These notes report only estimates from a machine-learned model of what the named methods would give, not calculations or measurements. Some random noise has been added.

For a single Sb atom replacing Ti paired with the V_O defect at nearest-neighbour distance in rutile TiO2, the neutral-state binding energy expected from estimated HSE06 is 0.2 eV.
Estimated HSE06 defect-pair binding energy (all species neutral, positive for attraction) for S on the O sublattice with the V_O defect as its nearest neighbour in quartz-type GeO2: 0.4 eV.
The table lists the estimated HSE06 complex binding energy (sum of the two neutral formation energies minus that of the neutral pair) for substitutional Fe on the Ga site and one Sb atom in place of a host Ga atom in adjacent positions in the GaP lattice as 1.3 eV.
With the estimated HSE06 functional, the pair binding energy (energy of the isolated neutral defects minus that of the neutral pair) for the H adatom with an added Pt atom on top of the layer as its nearest neighbour in monolayer WSe2 works out to 1.97 eV.
Q: What is the estimated HSE06 defect-pair binding energy (all species neutral, positive for attraction) for Mn at a site normally held by Cu and a single H interstitial side by side in cuprite Cu2O? A: 1.7 eV.
The estimated HSE06 functional places the binding energy (neutral pair relative to its separate neutral parts, positive if bound) for the Sn-on-Hf substitution in the first coordination shell of an empty Hf lattice site in HfO2 (Pca21) at -0.4 eV.
Within estimated HSE06, the binding energy (neutral pair relative to its separate neutral parts, positive if bound) for the nearest-neighbour pair of one F atom in place of a host O atom and Sb on the O sublattice in TiO2 (P42/mnm) comes to 1.05 eV.
The estimated HSE06 prediction for the pair binding energy of a complex of the Ca-on-Ga substitution and the Nb interstitial at nearest-neighbour separation in wurtzite GaN (remark: all defects neutral) is about 4.04 eV.
For the first-neighbour pair formed by an interstitial W atom and an extra O atom between lattice sites in zinc-blende ZnTe, estimated HSE06 gives the pair dissociation energy (energy needed to split the neutral pair into isolated neutral defects) as 3.1 eV.
For the Ni_i defect adjacent to a vacancy left by a missing Ga atom in Ga2O3, the estimated HSE06 complex binding energy (sum of the two neutral formation energies minus that of the neutral pair) is 8.5 eV.
In the case of the In_B substitutional defect as a nearest neighbour of the Al_i defect in cubic BN, the pairing energy (isolated neutral defects minus neutral pair, positive if bound) from estimated HSE06 is 0.9 eV.
